Estimates for ideal, clean interfaces

When a film of cuprite Cu2O(111) on SiC(111)B [F-43m] is calculated with ML-predicted r2SCAN+rVV10, the ideal work of separation (W_sep) is 3.11 J/m2.

We ran ML-predicted r2SCAN+rVV10 on a film of ZrSi2-type HfGe2(001) on fcc Au(111) and found that its ideal work of separation (W_sep) is 2.18 J/m2.

When a film of fcc Au(111) on fcc Pb(111) is calculated with ML-predicted r2SCAN+rVV10, the ideal work of separation (W_sep) is 1.73 J/m2.

When a film of orthorhombic ZrGe2(010) on tetragonal TiAl3(001) is calculated with ML-predicted r2SCAN+rVV10, the ideal work of separation (W_sep) is 4.12 J/m2.